Surrogate-model predictions

Compound & Symmetry & Case & Functional & Result \\
\hline
HfO2 & Pca21 & nearest-neighbour pair of Mo on the Hf sublattice and the O_i defect & ML-estimated HSE06 & binding energy evaluated at mid-gap 0.81 eV \\
AlN & P63mc & phosphorus migration by the interstitial mechanism, wurtzite, charge +1 & estimated HSE06 & migration energy 1.26 eV \\
C & Fd-3m & In at a C site paired with a H_i interstitial & ML-HSE06 & binding energy (positive if they attract) (between neutral defects) 3.16 eV \\
3C-SiC & - & interstitial Co atom, q = +1 & ML-predicted r2SCAN & migration enthalpy 2.77 eV \\
Si-I & - & interstitial Mn atom paired with P on the Si sublattice at nearest-neighbour distance & ML-estimated HSE06 & energy lowering upon pairing, P_Si(+1) + Mn_i(0) + e⁻ → P_Si–Mn_i(0) 0.38 eV \\
Ge & - & interstitial Ti with charge 0, diamond-cubic & ML-estimated r2SCAN & migration barrier 1.22 eV \\
quartz-type GeO2 & - & hafnium replacing a germanium atom beside cadmium in place of one germanium atom & ML-estimated HSE06 & binding energy (attraction positive) for Cd_Ge(-1) + Hf_Ge(0) → Cd_Ge–Hf_Ge(-1) 0.43 eV \\
bulk 2H-MoS2 & - & interstitial Cl atom and Fe occupying one Mo site on neighbouring sites & ML-predicted HSE06 & binding energy (positive if they attract) (Fe_Mo(0) + Cl_i(+1) → Fe_Mo–Cl_i(+1)) 0.3 eV \\